Machine-learning estimates, not calculations

surrogate HSE06 gives the B_Si-V_Si pair in α-quartz SiO2 a binding energy of the pair in charge state -4 of -1.23 eV.

ML-predicted HSE06 gives a vacant Si site beside Li on the Si site in β-Si3N4 a binding energy of the pair in charge state -4 of -0.71 eV.

estimated r2SCAN gives migration of interstitial Cr in TiO2 (P42/mnm) (rutile, charge +2) a migration barrier of 1.17 eV.

ML-predicted HSE06 predicts that a Cu_In substitution paired with a vacancy on the Ga site in CuAu-I ordered InGaAs2 (an ordered alloy) (remark: shallow levels aren't counted) has a ε(-1/-2) above the valence band maximum of 0.42 eV.

estimated HSE06 predicts that a nearest-neighbor pair of a tungsten atom occupying a gallium site and substitutional aluminum on the gallium sublattice in zinc-blende GaAs (remark: shallow levels aren't counted) has a ε(+1/0) referenced to the valence band edge of 0.99 eV.

surrogate HSE06 gives a nearest-neighbor pair of a Mn_i interstitial and Zn at a Cu site in cuprite Cu2O (remark: shallow levels aren't counted) a distance of the +2/+1 level below the conduction band of 1.42 eV.

ML-HSE06 gives Si at an As site beside C replacing an Al atom in zinc-blende AlAs (F-43m) (remark: shallow levels aren't counted) a 0/-2 level relative to the VBM of 2.07 eV.

ML-estimated HSE06 gives a Ti_Si substitution paired with an extra, interstitial Mn atom in zircon-type HfSiO4 a fixed-charge binding energy (q = 0) of 0.88 eV.

ML-estimated HSE06 predicts that interstitial Ni in the first coordination shell of a single Li interstitial in monoclinic ZrO2 (P21/c) (remark: shallow levels aren't counted) has a thermodynamic +3/+2 level above the valence band of 2.09 eV.

ML-predicted HSE06 predicts that Ta on Si's site next to vanadium (V, which isn't a vacancy) on Si's site in 4H-SiC (P63mc) has a binding energy of the complex (positive = bound) for Ta_{Si} (q = 0) + vanadium_{Si} (q = -1) → (Ta_{Si}–vanadium_{Si}) (q = -1) of 0.57 eV.

ML-estimated HSE06 predicts that W on Ga's site next to Zr on Ga's site in wurtzite GaN (remark: shallow levels aren't counted) has a charge transition level (+4/+3) below the conduction band minimum of 2.48 eV.

ML-estimated HSE06 predicts that the I_O substitutional defect in the first coordination shell of Nb occupying one Al site in theta-Al2O3 (C2/m) (remark: shallow levels aren't counted) has a location of ε(0/-1) above the valence band edge of 6.24 eV.

ML-estimated HSE06 gives the Se_O-V_O complex in HfZrO4 (Pc) (an ordered alloy) a binding energy (positive if they attract) (Fermi level at the conduction band's bottom) of 0.87 eV.

estimated HSE06 predicts that C on Ga's site next to Sb on Ga's site in monoclinic Ga2O3 has a binding energy when E_F lies at mid-gap of -0.04 eV.

estimated HSE06 gives the F_N-Na_B pair in cubic BN a neutral-state association energy of 9.02 eV.

ML-HSE06 predicts that the Ga_W-F_i pair in bulk 2H-WSe2 (remark: shallow levels aren't counted) has a transition level above valence band (0/-1) of 0.41 eV.

surrogate HSE06 gives the Se_Si-Mn_i complex in Si-I (remark: shallow levels aren't counted) a location of ε(+2/+1) above the valence band edge of 0.18 eV.

estimated HSE06 gives the C_Al-Cd_La pair in rhombohedral perovskite LaAlO3 (remark: shallow levels aren't counted) a transition level above valence band (+1/0) of 0.73 eV.

ML-HSE06 predicts that an interstitial F atom next to the N interstitial in monoclinic HfO2 (remark: shallow levels aren't counted) has a transition level above valence band (+1/0) of 2.24 eV.

surrogate HSE06 predicts that a complex of one C atom in an interstitial position and Sc on the C sublattice at nearest-neighbour separation in diamond (remark: shallow levels aren't counted) has a CBM-referenced depth of ε(-1/-2) of 0.58 eV.

ML-r2SCAN gives In on interstitial sites carrying total charge +1 in litharge-type SnO a long-range migration barrier of 0.76 eV.

ML-predicted HSE06 gives Sc on Sn's site next to interstitial F in rutile SnO2 a binding energy of the -2 complex of -0.02 eV.

estimated r2SCAN gives Fe_int [+2] in GeO2 (rutile) an activation energy for migration of 0.67 eV.

ML-estimated HSE06 predicts that the Be_Sc-Mg_Sc pair in cubic Sc2O3 (Ia-3) (remark: shallow levels aren't counted) has a E(+1/0) − E_VBM of 0.84 eV.